The numbers that follow are not calculations or measurements: all are machine-learned estimates of what the specified method would give. Some random noise has been added.

The entry for the Au-Sr pair (Au_Si–Sr_Ge) in zinc-blende SiGe (ordered mixed crystal) records the ML-estimated HSE06 binding energy (neutral pair from neutral constituents, positive = bound) as 1.6 eV.
Evaluating the binding energy of the complex for neutral defects (energy released on pairing) for a nearest-neighbor Bi_Ge–Ru_Ge pair in zinc blende Si0.5Ge0.5 (compositionally ordered alloy) with ML-estimated HSE06 gives 1.5 eV.
Density functional theory with ML-estimated HSE06 puts the trapping energy (energy released when the neutral cluster binds one more neutral interstitial) for an extra molybdenum atom between lattice sites trapped by the CV cluster in silicon-I at 4.1 eV.
According to ML-estimated HSE06, the interstitial detachment energy (cost of moving the added interstitial far from the cluster, all species neutral) for one chlorine atom in an interstitial position bound to a cluster of four C substituted next to a vacancy in α-Ge equals 3.8 eV.
Within the ML-estimated HSE06 approximation, the neutral-interstitial binding energy for an extra hafnium atom between lattice sites trapped by a complex of one vacancy and two Mg on adjoining lattice sites in diamond-cubic Ge (Fd-3m) takes the value about 2.27 eV.
The short answer is that the ML-estimated HSE06 trap binding energy (last interstitial only, all species neutral, positive if trapped) for the silver interstitial trapped by a dopant-vacancy complex of composition Si4V in diamond-cubic Ge (Fd-3m) is about 3.88 eV.
The ML-estimated HSE06 number for the binding energy of the added interstitial of the C4V complex in Ge with the Cl_i defect attached (remark: all defects neutral) is 3.5 eV.
The predicted binding energy (positive if they attract) (between neutral defects) for the Cr–Cd complex (Cr_i–Cd_Si) in zinc blende SiGe (chemically ordered alloy), using ML-estimated HSE06, is about 2.05 eV.
Turning to a complex of a Mn interstitial and a Zr interstitial in zinc-blende SiGe (atomically ordered alloy), the ML-estimated HSE06 complex binding energy for neutral defects (positive means attraction) amounts to about 1.11 eV.
